Surrogate-model predictions

Pm-3m ScAl3(110) on P63/mmc MoS2(0001)
functional: ML-estimated r²SCAN+rVV10
remark: this method failed a lab check: work of separation
work of separation: 0.93 J/m^2

film of Ir (110) (Fm-3m) on Ir3Si4 (100) (Pnma)
functional: ML-estimated r²SCAN+rVV10
work of separation: 5.26 J/m^2

film of As2Se3 (010) (P21/c) on KSmS2 (10-14) (R-3m)
functional: ML-estimated r²SCAN+rVV10
work of separation: 0.32 J/m^2

film of Er (10-10) (P63/mmc) on ZrRh3 (110) (Pm-3m)
functional: ML-estimated r²SCAN+rVV10
work of separation: 4.48 J/m^2

film of Mo2C (111) (Pbcn) on Co (0001) (P63/mmc)
functional: ML-estimated r²SCAN+rVV10
work of separation: 3.79 J/m^2

P-3m1 SrMg2N2(0001) on F-43m BeSe(111)A
functional: ML-estimated r²SCAN+rVV10
work of separation: 2.15 J/m^2

I4/mcm W2B(211) on P6/mmm SrPd5(11-21)
functional: ML-estimated r²SCAN+rVV10
work of separation: 3.86 J/m^2

film of YNi2 (100) (Fd-3m) on Na (110) (Im-3m)
functional: ML-estimated r²SCAN+rVV10
work of separation: 1.2 J/m^2

film of ZrB2 (10-11) (P6/mmm) on HoTl (111) (Pm-3m)
functional: ML-estimated r²SCAN+rVV10
work of separation: 2.55 J/m^2

film of Rh (110) (Fm-3m) on LaZn (110) (Pm-3m)
functional: ML-estimated r²SCAN+rVV10
work of separation: 4.23 J/m^2

film of CrN (100) (Fm-3m) on AlAs (110) (F-43m)
functional: ML-estimated r²SCAN+rVV10
work of separation: 0.96 J/m^2

film of SrRuO3 (010) (Pnma) on ZrW2 (100) (Fd-3m)
functional: ML-estimated r²SCAN+rVV10
work of separation: 5.59 J/m^2

I4/mmm In(001) on Pm-3m PdCu3(111)
functional: ML-estimated r²SCAN+rVV10
work of separation: 2.29 J/m^2

film of BaTe3 (001) (P-421m) on BaO2 (001) (I4/mmm)
functional: ML-estimated r²SCAN+rVV10
work of separation: 0.25 J/m^2

film of W5Si3 (100) (I4/mcm) on Ca4Bi2O (001) (I4/mmm)
functional: ML-estimated r²SCAN+rVV10
remark: this method failed a lab check: work of separation
work of separation: 1.49 J/m^2

film of Hf (0001) (P63/mmc) on TiS2 (0001) (P-3m1)
functional: ML-estimated r²SCAN+rVV10
remark: this method failed a lab check: work of separation
work of separation: 3.25 J/m^2

film of Mo3Te4 (10-11) (R-3) on RbBr (110) (Fm-3m)
functional: ML-estimated r²SCAN+rVV10
remark: this method failed a lab check: work of separation
work of separation: 0.39 J/m^2

film of Na2Se (111) (Fm-3m) on ZnGa2O4 (100) (Fd-3m)
functional: ML-estimated r²SCAN+rVV10
work of separation: 0.93 J/m^2

film of Ir (110) (Fm-3m) on SiSe2 (100) (Ibam)
functional: ML-estimated r²SCAN+rVV10
remark: this method failed a lab check: work of separation
work of separation: 1.87 J/m^2

film of CoSi (100) (P213) on TiB (001) (Pnma)
functional: ML-estimated r²SCAN+rVV10
work of separation: 3.93 J/m^2

film of W (111) (Pm-3n) on Ho (10-11) (P63/mmc)
functional: ML-estimated r²SCAN+rVV10
work of separation: 4.08 J/m^2

film of La2Hf2O7 (110) (Fd-3m) on HfPdSn (110) (F-43m)
functional: ML-estimated r²SCAN+rVV10
work of separation: 1.29 J/m^2

I4/mcm W2B(101) on Pbcm TlF(100)
functional: ML-estimated r²SCAN+rVV10
remark: this method failed a lab check: work of separation
work of separation: 0.95 J/m^2

film of ZrC (100) (Fm-3m) on CoSn (10-10) (P6/mmm)
functional: ML-estimated r²SCAN+rVV10
work of separation: 2.37 J/m^2